Calculated results with some random noise added

{"formula": "monoclinic HfO2", "sg": "P21/c", "case": "nearest-neighbour pair of an interstitial Li atom and the Hf monovacancy", "xc": "approximate HSE06", "remark": "the atom fills the vacancy; v_Hf(-4) may not be converged", "pair binding energy (v_Hf(-4) + Li_i(+1) → v_Hf–Li_i(-3)) [eV]": 3.74}
{"formula": "alpha-Al2O3", "sg": "R-3c", "case": "Mg_Al-N_O complex", "xc": "approximate HSE06", "+1/0 thermodynamic level (from VBM) [eV]": 0.74}
{"formula": "wurtzite GaN", "case": "As_int(+3)", "xc": "approximate r2SCAN", "migration barrier (within the (0 0 1) plane) [eV]": 0.91}
{"formula": "beta-Ga2O3", "case": "vacant O site with a single Al atom replacing Ga as its nearest neighbour", "xc": "approximate HSE06", "neutral binding energy [eV]": -0.35}
{"formula": "Hf0.5Zr0.5O2 in hafnia's polar orthorhombic form, with Hf and Zr in alternate (001) planes", "case": "Ta in place of one Hf atom beside a C atom occupying an O site", "xc": "approximate HSE06", "remark": "the host may rearrange around C_O–Ta_Hf(+7); C_O–Ta_Hf(+7) may not be converged", "thermodynamic charge transition level (+7/+3) from the valence band [eV]": 2.28}
{"formula": "zinc-blende GaAs", "sg": "F-43m", "case": "single Si atom replacing As next to a vacant Ga site", "xc": "approximate HSE06", "remark": "Si_As–v_Ga(0) can rearrange into a lower defect; Si_As–v_Ga can rearrange into a lower defect; v_Ga can rearrange into a lower defect", "association energy for Si_As(-1) + v_Ga(0) + h⁺ → Si_As–v_Ga(0) [eV]": 1.37}
{"formula": "monoclinic ZrO2", "case": "Ge occupying one Zr site with a vacancy left by a missing Zr atom as its nearest neighbour", "xc": "approximate HSE06", "remark": "Ge_Zr–v_Zr(-4) may not be converged; v_Zr can rearrange into a lower defect", "binding energy (Fermi level at mid-gap) [eV]": 0.4}
{"formula": "4H-SiC", "case": "C_Si-F_C complex", "xc": "approximate HSE06", "thermodynamic +3/+2 level above the valence band [eV]": 0.19}
{"formula": "α-quartz SiO2", "case": "B_Si-C_O pair", "xc": "approximate HSE06", "position of the 0/-1 level above the VBM [eV]": 5.46}